{"formula": "P2/c ZnWO4(111) on a P2_1/c HfO2(11-1) substrate", "xc": "ML-r2SCAN+rVV10", "interface dipole potential [eV]": 0.15}
{"formula": "Pa-3 CuS2(100) on an I-42d AgAlSe2(101) substrate", "xc": "ML-r2SCAN+rVV10", "interface dipole potential [eV]": -0.23}
{"formula": "Fm-3m RbCl(100) on a Fm-3m Ar(100) substrate", "xc": "ML-r2SCAN+rVV10", "interface dipole potential [eV]": 0.05}
{"formula": "R-3m KBiS2(10-11) on a F-43m YPtSb(110) substrate", "xc": "ML-r2SCAN+rVV10", "interface dipole potential [eV]": -0.82}
{"formula": "R-3c AlF3(10-14) on a Fm-3m Li2O(111) substrate", "xc": "ML-r2SCAN+rVV10", "interface dipole potential [eV]": 1.43}
{"formula": "Pnma Ru2Si(001) on Fm-3m ThO2(111)", "xc": "ML-r2SCAN+rVV10", "interface dipole potential [eV]": 1.36}
{"formula": "P6_3/mmc Sm(0001) on a R-3m RbTmS2(10-14) substrate", "xc": "ML-r2SCAN+rVV10", "interface dipole potential [eV]": 1.28}
{"formula": "Im-3m V(100) on Pm-3m SrTiO3(100)", "xc": "ML-r2SCAN+rVV10", "interface dipole potential [eV]": -0.30}
{"formula": "Pm-3m TbMg(110) on F-43m BN(110), fit 2", "xc": "ML-r2SCAN+rVV10", "interface dipole potential [eV]": -1.23}
{"formula": "Pa-3 MgTe2(110) on a P4/nmm SrTiN2(001) substrate", "xc": "ML-r2SCAN+rVV10", "interface dipole potential [eV]": 2.18}
{"formula": "Fm-3m SrS(100) on a R-3 CaSnF6(11-20) substrate", "xc": "ML-r2SCAN+rVV10", "interface dipole potential [eV]": -0.67}
{"formula": "Fm-3m Mg2Si(111) on a Pnnm RuSb2(110) substrate, lattice match 2", "xc": "ML-r2SCAN+rVV10", "interface dipole potential [eV]": -1.29}
{"formula": "I-4 ZnGa2S4(100) on a R-3m LiRhO2(10-14) substrate", "xc": "ML-r2SCAN+rVV10", "interface dipole potential [eV]": 0.77}
{"formula": "Fm-3m Li2Se(110) on a Fm-3m CaS(100) substrate", "xc": "ML-r2SCAN+rVV10", "interface dipole potential [eV]": 0.58}
{"formula": "C2/c Y2MoO6(100) on Fm-3m CaTe(100)", "xc": "ML-r2SCAN+rVV10", "interface dipole potential [eV]": -0.09}
{"formula": "P-6m2 WN(10-12) on a R-3m TlSbTe2(0001) substrate", "xc": "ML-r2SCAN+rVV10", "interface dipole potential [eV]": 0.98}
{"formula": "P6_3mc PbI2(0001) [4H polytype] on a P3_221 SiO2(10-10) substrate", "xc": "ML-r2SCAN+rVV10", "interface dipole potential [eV]": -1.37}
{"formula": "Fm-3m Pt(111) on a Pmn2_1 AgCu2PS4(110) substrate, lattice match 4", "xc": "ML-r2SCAN+rVV10", "interface dipole potential [eV]": 0.87}
{"formula": "P-3m1 Ag2F(10-10) on a R3m BaTiO3(11-20) substrate", "xc": "ML-r2SCAN+rVV10", "interface dipole potential [eV]": 0.45}
{"formula": "P4_2/mnm IrO2(101) on a P6_3mc AlN(0001)A substrate, lattice match 2", "xc": "ML-r2SCAN+rVV10", "interface dipole potential [eV]": 0.46}
{"formula": "P63/mmc Dy(0001) on P63/mmc GaS(0001)", "xc": "ML-r2SCAN+rVV10", "interface dipole potential [eV]": -1.68}
{"formula": "Fd-3m Gd2Sn2O7(110) on a Pca2_1 ZrO2(110) substrate, lattice match 2", "xc": "ML-r2SCAN+rVV10", "interface dipole potential [eV]": -0.25}
{"formula": "P4/mmm K2PdCl4(111) on a C2/m Ga2O3(100) substrate", "xc": "ML-r2SCAN+rVV10", "interface dipole potential [eV]": -0.47}
{"formula": "P-3m1 CaZn2P2(0001) on a P6_3/mmc MoS2(0001) substrate", "xc": "ML-r2SCAN+rVV10", "interface dipole potential [eV]": 0.00}
{"formula": "P4_2/m PdS(001) on a P-62m NaO(10-10) substrate", "xc": "ML-r2SCAN+rVV10", "interface dipole potential [eV]": 2.45}
{"formula": "Immm Rb2PtS2(011) on P3221 SiO2(10-10), fit 2", "xc": "ML-r2SCAN+rVV10", "interface dipole potential [eV]": -3.48}
{"formula": "I-42d ZnSnAs2(110) on a P2/c YTaO4(001) substrate", "xc": "ML-r2SCAN+rVV10", "interface dipole potential [eV]": 0.25}
{"formula": "Pm-3m NdCd(111) on a Pbcm PbO(100) substrate", "xc": "ML-r2SCAN+rVV10", "interface dipole potential [eV]": 0.09}
{"formula": "Pm-3m TmAu(110) on Fd-3m Gd2Ti2O7(100)", "xc": "ML-r2SCAN+rVV10", "interface dipole potential [eV]": -0.15}
{"formula": "Fd-3m YNi2(100) on a Pnnm RuP2(101) substrate", "xc": "ML-r2SCAN+rVV10", "interface dipole potential [eV]": -1.42}
{"formula": "P-6m2 MoP(0001) on a P6_3/mmc LiNbO2(0001) substrate", "xc": "ML-r2SCAN+rVV10", "interface dipole potential [eV]": 3.21}
{"formula": "Pm-3m Pd3Sn(100) on a P6_3/m Si3N4(10-10) substrate, lattice match 2", "xc": "ML-r2SCAN+rVV10", "interface dipole potential [eV]": -1.09}